# Values estimated by a neural network for possibly hypothetical materials (not first-principles results)

According to an ML model of a dielectric-dependent hybrid + SOC, PbTiO3/BiAl0.5Sc0.5O3 on BiAl0.25Sc0.75O3(001) (remark: this method failed a lab check) has a hole barrier from the first layer into the second of 0.39 eV.
At the ML-DFT (r2SCAN) level, Co4NiSi4 (space group Pnma) shows an estimated band gap of 0.00 eV.
According to ML-r²SCAN+rVV10 with HSE06 band edges, Fm-3m TbTe(100) on Fm-3m MgS(100) (remark: this method failed a lab check; 4f levels left out) has an electron barrier of 0.78 eV.
At the ML-r²SCAN+rVV10 level, NaLiSiF6 (space group P312) shows an estimated band gap of 7.71 eV.
According to ML-r²SCAN+rVV10, Hf5SnSb2(310) (space group I4/mcm) has a work function of 3.97 eV.
According to ML-DFT (r2SCAN), Rh2FeSi (space group Fm-3m) has a mean linear thermal expansion at 300 K of 9.6 ppm/K.
According to ML-DFT (r2SCAN), Nb3Ge on Cd2SeTe(001) has an interface energy of 0.47 J/m².
At the ML-DFT (r2SCAN) level, Sr8Co8O23 (space group I4/mmm) shows an estimated band gap of 0.00 eV.